Compound; Space group; System; Functional; Remark; Result
amorphous Si83Y17 oxynitride with 5% N; -; -; ML-DFT (r2SCAN); a learned potential made the glass; per-atom formation energy -2.9 eV per atom
1L MoSSe (S side down) supported on Ru(101̄0); -; -; ML-r²SCAN+rVV10 with HSE06 band edges; this method failed a lab check; Schottky barrier to the conduction band 0.7 eV
cubic Ag1 Cr4 La1 S8; F4̄3m, #216; -; ML-DFT (r2SCAN); -; CBM effective mass 0.9 m_0
monoclinic Ca2 O3; P2₁/c, #14; -; ML-r²SCAN+rVV10; -; G 54 GPa
amorphous Ti₈₁W₁₉; -; -; ML-DFT (r2SCAN); "a learned potential made the glass; the modulus is about 15% above a fully relaxed glass's"; Young's modulus E 96 GPa
amorphous 48.6SiO₂·38.4MgO·13K₂O; -; -; ML-r²SCAN+rVV10; a learned potential made the glass; energy of formation ΔE_f -2.9 eV per atom
monoclinic Ga1 Ge3 Ni4; Cm, #8; (311̄) facet; ML-DFT (r2SCAN); -; E_surf 1.4 J m⁻²
CaZn2Cu2S5; P213; -; ML-r²SCAN and r²SCAN+rVV10; -; high-frequency dielectric constant ε_∞ 6.9
film of crystalline Mo₃BeN₄ on a-ZrO₂; -; -; ML-DFT (r2SCAN); a learned potential made the glass; unrelaxed W_sep 2.4 J m⁻²
triclinic Cr1 F1 Fe1 Li1 O4; P1̄, #2; (001) facet; an ML model of the study of adsorption in HSE06 (starting from r²SCAN's structures); -; hybrid-DFT (HSE06) adsorption energy for *H -1.0 eV
orthorhombic Ba3 O1 Si1; Pnma, #62; Hᵢ center; an ML model of the study of a defect (r²SCAN, against HSE06's band edges); further charges may be stable; defect formation energy for a midgap Fermi level, minimized over the allowed atomic chemical potentials 0.5 eV
Zr11Sc2Ti5Fe4; Pm; -; ML-DFT (r2SCAN); -; formation energy 0.0 eV per atom